Estimates, from a fitted model

# ML-estimated electron effective mass m_e* [free electron masses]; ML-estimated bulk modulus K [GPa]; ML-estimated volume per atom [Å³ per atom]
Cu2AsCl7 = 1.2, 17.8, 24
KTeI5 = 0.62, 9.9, 43
FeBCdO4 = 14, 153, 10.8
SbSe [C2/m] = 0.18, 40.0, 27
Na0.3Li1.7S = 0.45, 38.6, 16.4
EuSnO3 = 0.35, 167, 13.3
Nd11O20 = 0.9, 151, 14.7
Ag1.8706Cu0.1194Se [P2_1/c] = 0.19, 62, 20
Ba3Li3BeGeAs5 = 0.43, 44.6, 24
KSe = 0.47, 18.3, 35
BeSnAs2 = 0.28, 70, 22
MgInSiAs2P = 0.20, 68, 24
Pb0.96Sn0.04Se = 0.048, 52, 29
Fe2HgSe4 [Fd-3m] = 1.1, 40.6, 23
Cd3Sn3Mo2P10 = 0.54, 71, 21
LaIn3S4 = 0.60, 48.2, 24
AlAs0.2Sb0.8 [F-43m] = 0.29, 60, 28
K3EuH6 [Fm-3m] = 1.2, 18.2, 18.9
Li2Cu2Si6O15 = 19, 67, 11.8
SbI = 0.22, 16.9, 38
Tb2S2O7 = 2.0, 89, 13.1
Tl0.3Ag3.7SbTe3 = 0.28, 32.5, 27
Rb10Cd3Si2Sb2As6 = 0.22, 20.5, 34